Task: estimate the ML-r2SCAN+rVV10 result for RbCe2Tl3Cl5F7 in P1.
Answer: E(VB) − E(VB−1) 0.194 eV

Q: What does ML-r²SCAN give for Ag6Se2S in P42/mnm?
A: The electron effective mass mn* (density of states) is 0.211 m0.

Task: estimate the ML-r²SCAN result for Pd13Mo3 in Amm2.
Answer: ρλ product along the best axis 13.5 ×10⁻¹⁶ Ω m²

Q: What does ML-r²SCAN give for SnPtY3 in C2/m?
A: The ε″ (interband, 1.5 eV) is 19.2.

Task: estimate the ML-r²SCAN result for Pd2Zr5As in P-1.
Answer: RMS Fermi velocity 2.22 ×10⁵ m/s

Q: What does ML-r2SCAN shifted to the HSE06 gap give for MgRbHF2 in Pm?
A: The real refractive index (589 nm) is 1.53.

Q: What does ML-r²SCAN give for Sr4Al12Zn3Cu13 in Fmmm?
A: The ρλ product along the best axis is 15.8 ×10⁻¹⁶ Ω m².

Q: What does ML-r2SCAN+rVV10 give for PtBaS in P-6m2?
A: The ε″ (interband, 3 eV) is 7.01.